Neural-network predictions for possibly hypothetical materials (not calculations)

Compound; Symmetry; Theory; Remark; Result
LiSrPO4; Pnma; ML-r2SCAN; -; effective mass of a hole (m*_h) 3.4 m0
monolayer GaSe on NiAl(110); -; ML-r2SCAN+rVV10; -; work of separation without relaxation 0.32 J/m^2
amorphous La71Ta15Ti14 oxide; -; ML-r2SCAN+rVV10; a learned potential made the glass; formation energy relative to the pure elements -3.63 eV/atom
a-Se0.39Te0.36As0.25; -; ML-r2SCAN+rVV10; a learned potential made the glass; formation energy relative to the pure elements 0.05 eV/atom